Neural-network predictions.

At the ML-DFT-r2SCAN level, CaMnCoP2 (I-4m2) shows a ΔHf of -0.83 eV/atom. According to ML-DFT-r2SCAN, LaZr2Cu4Ge2Si2 (Immm) has a ΔHf of -0.61 eV/atom.